Surrogate-model predictions

Q: What does ML-r2SCAN+rVV10 give for Ta$_{5}$Si$_{3}$ (110) deposited on Cs$_{2}$SnCl$_{6}$ (100) (remark: this method failed a lab check: work of separation)?
A: The W$_{sep}$ is 0.7 J m⁻².

Task: estimate the ML-r2SCAN+rVV10 result for Hf$_{2}$S (0001) deposited on V$_{2}$AlC (0001).
Answer: W$_{sep}$ 4.4 J m⁻²

Q: What does ML-r2SCAN+rVV10 give for body-centered cubic W (110) deposited on Ga$_{2}$Te$_{5}$ (100) (remark: this method failed a lab check: work of separation)?
A: The W$_{sep}$ is 2.5 J m⁻².

Task: estimate the ML-r2SCAN+rVV10 result for HgF$_{2}$ (100) deposited on BaB$_{2}$Se$_{6}$ (001).
Answer: W$_{sep}$ 0.6 J m⁻²

Q: What does ML-r2SCAN+rVV10 give for a La (001) coating on rutile-type ZnF$_{2}$ (110) (remark: this method failed a lab check: a work of adhesion's change between two substrates)?
A: The W$_{sep}$ is 2.3 J m⁻².

Task: estimate the ML-r2SCAN+rVV10 result for I4/mcm Ni2B(101) on P4/mmm NbIr(101).
Answer: W$_{sep}$ 4.5 J m⁻²

Q: What does ML-r2SCAN+rVV10 give for Be$_{2}$C (111) deposited on hexagonal GaN (10-10)?
A: The W$_{sep}$ is 2.6 J m⁻².

Task: estimate the ML-r2SCAN+rVV10 result for Ti$_{3}$Al (10-10) deposited on LaPt$_{2}$ (111).
Answer: W$_{sep}$ 3.4 J m⁻²

Task: estimate the ML-r2SCAN+rVV10 result for Co$_{2}$Al$_{9}$ (101) deposited on YSi (001).
Answer: W$_{sep}$ 2.4 J m⁻²

Q: What does ML-r2SCAN+rVV10 give for Ta$_{2}$C (10-10) deposited on TiAl$_{3}$ (001)?
A: The W$_{sep}$ is 5.3 J m⁻².

Q: What does ML-r2SCAN+rVV10 give for ZrNi$_{3}$ (0001) deposited on Bi$_{2}$Te$_{3}$ (0001) (remark: this method failed a lab check: work of separation)?
A: The W$_{sep}$ is 1.5 J m⁻².

Task: estimate the ML-r2SCAN+rVV10 result for LaRh$_{2}$ (100) deposited on InSbS$_{3}$ (001) (remark: this method failed a lab check: work of separation).
Answer: W$_{sep}$ 2.1 J m⁻²

Q: What does ML-r2SCAN+rVV10 give for an Ir (111) coating on Ti-ended 312 MAX-type Ti$_{3}$AlC$_{2}$ (0001) (remark: this method has passed no lab check, and failed one on pairs that react)?
A: The W$_{sep}$ is 6 J m⁻².

Q: What does ML-r2SCAN+rVV10 give for Ti$_{2}$O$_{3}$ (0001) deposited on Bi$_{2}$O$_{2}$Se (103) (remark: this method failed a lab check: work of separation)?
A: The W$_{sep}$ is 2.2 J m⁻².

Q: What does ML-r2SCAN+rVV10 give for Ti$_{2}$InN (0001) deposited on hexagonal GaN (10-10) (remark: this method failed a lab check: work of separation)?
A: The W$_{sep}$ is 3.9 J m⁻².

Q: What does ML-r2SCAN+rVV10 give for Fm-3m LiBr(110) on Pnma SrTa2O6(100)?
A: The W$_{sep}$ is 1 J m⁻².